{"compound": "indium (101) deposited on vanadium nitride (110) (rock salt type)", "method": "ML-r2SCAN+rVV10", "remark": "this method failed a lab check", "W_sep [J/m2]": 1.87}
{"compound": "cubic beryllium selenide (100) covered by cubic potassium fluoride (100)", "method": "ML-r2SCAN+rVV10 with HSE06 band edges", "valence-band offset (KF minus BeSe) [eV]": -4.92}